A fitted model's guesses.

With ML-r2SCAN shifted to the HSE06 gap, we obtain for YInO3 (R-3c) an absorption coefficient at 589 nm from direct transitions of 0 per μm.

With ML-r2SCAN+U shifted to the HSE06 gap, we obtain for BaFe4P2S12 (I4/m) an absorption coefficient at 589 nm from direct transitions of 0 per μm.

With ML-r2SCAN shifted to the HSE06 gap, we obtain for RhPTe (Pca2_1) an absorption coefficient at 589 nm from direct transitions of 21 per μm.

Calculations on C2H3N3O5TeZn2 (Pnma) with ML-r2SCAN+rVV10 shifted to the HSE06 gap yield an absorption coefficient at 589 nm from direct transitions of 0 per μm.

With ML-r2SCAN shifted to the HSE06 gap, we obtain for MgSbO2Br (Cmcm) an absorption coefficient at 589 nm from direct transitions of 0 per μm.

With ML-r2SCAN+rVV10 shifted to the HSE06 gap, we obtain for RhSe3 (P1) an absorption coefficient at 589 nm from direct transitions of 33 per μm.

Calculations on Rb4HgSb2 (R-3m) with ML-r2SCAN+rVV10 shifted to the HSE06 gap yield an absorption coefficient at 589 nm from direct transitions of 2 per μm.

Calculations on SrSm2O4 (Cmcm) with ML-r2SCAN shifted to the HSE06 gap yield an absorption coefficient at 589 nm from direct transitions of 0 per μm.

Calculations on Ba4LiHf3Cr2N11 (P-1) with ML-r2SCAN shifted to the HSE06 gap yield an absorption coefficient at 589 nm from direct transitions of 1 per μm.

Calculations on MnC2S4O16 (P2_1/c) with ML-r2SCAN+U shifted to the HSE06 gap yield an absorption coefficient at 589 nm from direct transitions of 0 per μm.

With ML-r2SCAN shifted to the HSE06 gap+SOC, we obtain for CaBi2(O2)(PO4)2 (Fdd2) an absorption coefficient at 589 nm from direct transitions of 0 per μm.

With ML-r2SCAN+U+rVV10 shifted to the HSE06 gap, we obtain for C2H18NiN2O12S2 (P-1) an absorption coefficient at 589 nm from direct transitions of 0 per μm.